Estimated by a model fitted to DFT

With ML-r²SCAN+rVV10, we obtain for Mo(110) on V-ended V3Si(111) (A15 structure) (remark: this method has passed no lab check, and failed one on pairs that react) a reversible work per unit area to separate the interface into two free surfaces of 4.84 J/m^2. Calculations on LaPb3(110) (Pm-3m) deposited on ScAlN2(010) (Pmc2_1) [wurtzite (10-10)] with ML-r²SCAN+rVV10 (remark: this method failed a lab check: work of separation) yield a work per unit area to separate the interface into two free surfaces of 1.64 J/m^2. With ML-r²SCAN+rVV10, we obtain for SrZn2As2(10-11) (P-3m1) deposited on BiOI(001) (P4/nmm) a work per unit area to separate the interface into two free surfaces of 0.37 J/m^2. With ML-r²SCAN+rVV10, we obtain for Ca(111) bonded to SiO2(111) (α-cristobalite type) (remark: this method failed a lab check: a work of adhesion's change between two substrates) a reversible work per unit area to separate the interface into two free surfaces of 1.81 J/m^2. With ML-r²SCAN+rVV10, we obtain for Pm-3m ThTe(100) on P63/mmc Pt2Si3(0001) a work per unit area to separate the interface into two free surfaces of 3.92 J/m^2. Calculations on LiNbO2(0001) (P6_3/mmc) deposited on TeO3(01-12) (R-3c) with ML-r²SCAN+rVV10 yield a work per unit area to separate the interface into two free surfaces of 2.52 J/m^2. With ML-r²SCAN+rVV10, we obtain for Fm-3m TaC(100) on F-43m InAs(100) (remark: this method failed a lab check: work of separation) a work per unit area to separate the interface into two free surfaces of 1.22 J/m^2. Calculations on P42/mnm Ti2N(111) on Pm-3m Ni3Ge(100) with ML-r²SCAN+rVV10 yield a work per unit area to separate the interface into two free surfaces of 4.99 J/m^2. With ML-r²SCAN+rVV10, we obtain for Sn(101) (I4_1/amd) deposited on HfZrO4(110) (P-1) [baddeleyite (110)] (remark: this method failed a lab check: work of separation) a work per unit area to separate the interface into two free surfaces of 0.68 J/m^2. With ML-r²SCAN+rVV10, we obtain for R3m GeTe(11-20) on I-42d AgGaSe2(101) a work per unit area to separate the interface into two free surfaces of 0.44 J/m^2. With ML-r²SCAN+rVV10, we obtain for PdCoO2(0001) (R-3m) deposited on Re(10-11) (P6_3/mmc) a work per unit area to separate the interface into two free surfaces of 6.07 J/m^2. With ML-r²SCAN+rVV10, we obtain for P63/mmc PtSb(10-11) on Fm-3m PbTe(100) (remark: this method failed a lab check: work of separation) a work per unit area to separate the interface into two free surfaces of 1.11 J/m^2. With ML-r²SCAN+rVV10, we obtain for FeSn(10-10) (P6/mmm) deposited on PtIn2(111) (Fm-3m) a work per unit area to separate the interface into two free surfaces of 1.44 J/m^2. With ML-r²SCAN+rVV10, we obtain for PbTe(100) (Fm-3m) deposited on GeSe(100) (Pnma) a work per unit area to separate the interface into two free surfaces of 0.4 J/m^2. Calculations on RbSmO2(10-14) (R-3m) deposited on BiFeO3(11-20) (R3c) with ML-r²SCAN+rVV10 yield a work per unit area to separate the interface into two free surfaces of 1.33 J/m^2. With ML-r²SCAN+rVV10, we obtain for SiC2N4(110) (Pn-3m) deposited on BeTe(110) (F-43m) a work per unit area to separate the interface into two free surfaces of 0.5 J/m^2.